Estimates from a network trained on simulations for materials that may not exist

When SnF4(001)/YF3(010) is calculated with ML-r2SCAN+rVV10 (remark: this method failed a lab check), the work of interfacial separation is 0.30 J m-2.
We ran ML-r2SCAN+rVV10 on BaAl2Te4(100)/CdZnTe2(100) [zincblende (110)] (remark: this method failed a lab check) and found that its work of interfacial separation is 0.28 J m-2.
We ran ML-r2SCAN+rVV10 on GaF3(10-14)/CaF2(110) (remark: this method failed a lab check) and found that its work of interfacial separation is 1.09 J m-2.
When Pm-3m HfIr3(111) on Pnma LaCrO3(110) is calculated with ML-r2SCAN+rVV10 (remark: this method failed a lab check), the work of interfacial separation is 2.15 J m-2.
When Ca2Nb2O7(110)/Mg3BN3(10-10) is calculated with ML-r2SCAN+rVV10 (remark: this method failed a lab check), the work of interfacial separation is 1.31 J m-2.
We ran ML-r2SCAN+rVV10 on Al(100)/orthorhombic Y2O3(010) (remark: this method failed a lab check) and found that its work of interfacial separation is 1.28 J m-2.
When YGe3(010)/TbZn(110) is calculated with ML-r2SCAN+rVV10 (remark: this method failed a lab check), the work of interfacial separation is 3.11 J m-2.
We ran ML-r2SCAN+rVV10 on Mg2GeO4(111)/Ta2Ni(110) (remark: this method failed a lab check) and found that its work of interfacial separation is 4.58 J m-2.